Estimates from a network trained on simulations for materials that may not exist (not calculations)

[ML-r²SCAN with HSE06 band edges] Si(111) with a PtTe overlayer, with As segregation (remark: this method failed a lab check): n-type barrier height = 0.50 eV
[ML-r²SCAN with HSE06 band edges] YGa2 on AlGaN2(10-10) (remark: this method failed a lab check): n-type barrier height = 1.74 eV